Surrogate-model predictions for real and hypothetical materials (not simulated directly)

We ran ML-DFT-r2SCAN on Y3RhPd2 (space group P4/mmm) and found that its interband contribution to ε2 at 5 eV is 10.1.
We ran ML-DFT-r2SCAN on Cu1 Ni2 Zr1 (space group I-4m2, No. 119) and found that its interband contribution to ε2 at 5 eV is 9.3.
When Cr1 Pt1 Se4 (space group P4332, No. 212) is calculated with ML-r2SCAN+rVV10, the interband contribution to ε2 at 5 eV is 6.83.
We ran ML-DFT-r2SCAN on Al3 Pd2 Pt1 Sc3 (space group P-62m, No. 189) and found that its interband contribution to ε2 at 5 eV is 8.6.
We ran ML-r2SCAN+rVV10 on Bi2 La4 N2 S1 (space group C2/m, No. 12) and found that its interband contribution to ε2 at 5 eV is 7.64.
We ran ML-DFT-r2SCAN on In5 Mg1 (space group Cmmm, No. 65) and found that its interband contribution to ε2 at 5 eV is 0.838.
When C2 Mo1 Ti1 (space group R-3m, No. 166) is calculated with ML-DFT-r2SCAN, the interband contribution to ε2 at 5 eV is 12.7.
When Co1 Ge2 Ir1 (space group P21/m, No. 11) is calculated with ML-DFT-r2SCAN, the interband contribution to ε2 at 5 eV is 13.6.
When Ga2 In1 Ni9 (space group P4/mmm, No. 123) is calculated with ML-DFT-r2SCAN, the interband contribution to ε2 at 5 eV is 7.79.
We ran ML-DFT-r2SCAN on Ga6 Nb7 (space group R-3m, No. 166) and found that its interband contribution to ε2 at 5 eV is 11.2.
When Ir3 Ni15 P2 Pd5 (space group R3m, No. 160) is calculated with ML-DFT-r2SCAN, the interband contribution to ε2 at 5 eV is 5.93.
We ran ML-DFT-r2SCAN on Ge2 In3 Pd1 Sr3 (space group P-62m, No. 189) and found that its interband contribution to ε2 at 5 eV is 5.17.
When Y8GeSi3S4 (space group R-3m) is calculated with ML-r2SCAN+rVV10, the interband contribution to ε2 at 5 eV is 6.94.
We ran ML-DFT-r2SCAN on Au3 Ga4 Ru1 Sr2 (space group P-4m2, No. 115) and found that its interband contribution to ε2 at 5 eV is 5.61.
When Nb2Bi4RhS4 (space group Pm) is calculated with ML-DFT-r2SCAN, the interband contribution to ε2 at 5 eV is 8.8.
When La2Ag4Al5 (space group Immm) is calculated with ML-DFT-r2SCAN, the interband contribution to ε2 at 5 eV is 6.34.
When Pd1 Sr1 Zn2 (space group Pmm2, No. 25) is calculated with ML-DFT-r2SCAN, the interband contribution to ε2 at 5 eV is 3.38.
We ran ML-DFT-r2SCAN on Fe1 Ga1 Pd1 Pt1 (space group F-43m, No. 216) and found that its interband contribution to ε2 at 5 eV is 7.53.
When Cs3 Sc5 (space group I4/mcm, No. 140) is calculated with ML-DFT-r2SCAN, the interband contribution to ε2 at 5 eV is 2.19.
We ran ML-DFT-r2SCAN on ordered Ca2Al0.75Ga0.25Si2 (space group C2/m, No. 12) and found that its interband contribution to ε2 at 5 eV is 7.17.
When In1 Pb2 Si6 Sn3 Zr24 (space group I4/mcm, No. 140) is calculated with ML-DFT-r2SCAN, the interband contribution to ε2 at 5 eV is 9.8.
When B2 Ca1 Fe3 (space group P6/mmm, No. 191) is calculated with ML-DFT-r2SCAN, the interband contribution to ε2 at 5 eV is 6.85.
We ran ML-DFT-r2SCAN on Er3 Pd1 Sn3 (space group C2/m, No. 12) and found that its interband contribution to ε2 at 5 eV is 9.2.
When LaPt4Mg6 (space group P-6m2) is calculated with ML-DFT-r2SCAN, the interband contribution to ε2 at 5 eV is 4.57.
We ran ML-DFT-r2SCAN on Pd3 Rh3 Sc2 (space group Pmmm, No. 47) and found that its interband contribution to ε2 at 5 eV is 7.74.
When Ca1 In2 Mg1 (space group Fm-3m, No. 225) is calculated with ML-DFT-r2SCAN, the interband contribution to ε2 at 5 eV is 3.47.
We ran ML-DFT-r2SCAN on B7 Nb3 Ru1 (space group Cmcm, No. 63) and found that its interband contribution to ε2 at 5 eV is 10.1.
We ran ML-DFT-r2SCAN on scandium phosphide (ScP) (space group Pnma, No. 62) and found that its interband contribution to ε2 at 5 eV is 10.0.
We ran ML-DFT-r2SCAN on Au1 Nd2 Pt1 (space group Amm2, No. 38) and found that its interband contribution to ε2 at 5 eV is 7.22.
When C1 Cu1 Fe1 Pt2 (space group P4/mmm, No. 123) is calculated with ML-DFT-r2SCAN, the interband contribution to ε2 at 5 eV is 7.74.
When Y2ZnIn2 (space group C2/m) is calculated with ML-DFT-r2SCAN, the interband contribution to ε2 at 5 eV is 8.39.
We ran ML-DFT-r2SCAN on Ba10 Ca2 Co3 Pt5 (space group P4/mmm, No. 123) and found that its interband contribution to ε2 at 5 eV is 4.10.